ML estimates

With ML-DFT (r2SCAN), we obtain for Zr3In2Re5PoC5 (Cm) a G of 75 GPa.
With ML-r2SCAN+rVV10 with HSE06 band edges, we obtain for monolayer α-In2Se3 (tetrahedral In down) on HfSiS (remark: this method failed a lab check) a Schottky barrier to the conduction band of 0.68 eV.
With ML-DFT (r2SCAN), we obtain for AgAl3As2Se2 (P-4m2) a hole effective mass of 0.98 mₑ.
With ML-DFT (r2SCAN), we obtain for amorphous Ge<sub>0.15</sub>Si<sub>0.22</sub>Te<sub>0.63</sub> (remark: a learned potential made the glass) a DC dielectric constant of 14.3.
Calculations on Al<sub>9</sub>HO<sub>26</sub>Te<sub>4</sub> (Cm) with ML-DFT (r2SCAN) yield an enthalpy of formation of -2.29 eV/atom.
With ML-DFT (r2SCAN), we obtain for MgAlBO4 (P21) a direction-averaged phonon thermal conductivity of the isotopically pure crystal at 300 K from the Boltzmann transport equation with r2SCAN of 10.7 W m⁻¹ K⁻¹.
Calculations on a H interstitial defect (H<sub>i</sub>) in niobium oxytrifluoride (Cmcm) with ML-r2SCAN+rVV10 with HSE06 band edges (remark: further charges may be stable) yield an ε(+/0) − E<sub>v</sub> of 3.95 eV.
With ML-r2SCAN+rVV10, we obtain for AsBMg<sub>4</sub>Se<sub>4</sub> (P6<sub>3</sub>mc) an electron effective mass of 0.37 mₑ.
Calculations on Ba<sub>3</sub>Ir<sub>2</sub>O<sub>9</sub>Sr(110) surface (C2/c) with an ML model of the study of adsorption in HSE06 (starting from r2SCAN's structures) yield an adsorption energy E<sub>ads</sub> of O at the HSE06 level of 1.83 eV.
Calculations on a N-on-Te substitution (N<sub>Te</sub>) in Rb<sub>2</sub>Te<sub>2</sub> (P-62m) (at the chemical potential limit most favorable to the defect) with ML-r2SCAN+rVV10 with HSE06 band edges (remark: further charges may be stable) yield a formation energy with the Fermi level at midgap of 4.12 eV.
With ML-hybrid DFT (HSE06), we obtain for CO<sub>2</sub>Si<sub>2</sub>(0001) surface (R3m) (from the bulk band edges) an ionisation energy of 8.61 eV.
With ML-r2SCAN+rVV10, we obtain for amorphous Sn80W12Ga8 oxide (remark: a learned potential made the glass) an energy of formation of -1.81 eV/atom.
Calculations on Ni<sub>6</sub>O<sub>21</sub>P<sub>2</sub>V<sub>4</sub> (P2<sub>1</sub>/m) with ML-r2SCAN+U+rVV10 yield a predicted bandgap of 2.42 eV.
With an ML model of a dielectric-dependent hybrid+SOC, we obtain for a SrHfO<sub>3</sub>/PbTi<sub>0.75</sub>Zr<sub>0.25</sub>O<sub>3</sub> heterostructure (substrate: SrTiO<sub>3</sub>(001)) (remark: this method failed a lab check) a CBO (second layer − the first layer) of -2.48 eV.
With ML-r2SCAN with HSE06 band edges, we obtain for an O vacancy (V<sub>O</sub>) in scandium niobate (I4<sub>1</sub>/a) (remark: further charges may be stable) an ε(+/0) − E<sub>v</sub> of 4.01 eV.
With ML-DFT (r2SCAN), we obtain for BiIrZn<sub>14</sub> (Pm) an enthalpy of formation of -0.03 eV/atom.
With ML-hybrid DFT (HSE06), we obtain for YBiF6 (Amm2) an electronic contribution to the dielectric constant of 2.83.
With ML-DFT (r2SCAN), we obtain for Sc solute in Pt at 500 K a grain boundary segregation free energy of -0.18 eV.
Calculations on the (001) surface of LiInS2 (P-4m2) with ML-r2SCAN+rVV10 yield a γ<sub>surf</sub> of 0.61 J/m2.
Calculations on O<sub>8</sub>SnV<sub>2</sub>Zn (C2/m) with ML-DFT (r2SCAN) yield a G of 44.2 GPa.
With ML-r2SCAN with hybrid band edges, we obtain for a-Dy<sub>2</sub>Zr<sub>2</sub>O<sub>7</sub> deposited on 4H-SiC (remark: a learned potential made the glass; this method failed a lab check; 4f levels left out) a CBO (insulator − the semiconductor) of 0.23 eV.
Calculations on amorphous Fe94Ba6 oxide with ML-DFT (r2SCAN) (remark: a learned potential made the glass) yield a DC dielectric constant of 15.0.
Calculations on a GaP/Al<sub>0.4375</sub>In<sub>0.5625</sub>Sb heterostructure (substrate: InAs(110)) with ML-HSE06+SOC (remark: this method failed a lab check) yield a CBO (second layer − the first layer) of 0.95 eV.
With ML-DFT (r2SCAN), we obtain for B<sub>6</sub>CaO<sub>12</sub>Sr<sub>2</sub> (R-3) (temperature: 300 K) a lattice thermal conductivity without isotope scattering of 2.30 W m⁻¹ K⁻¹.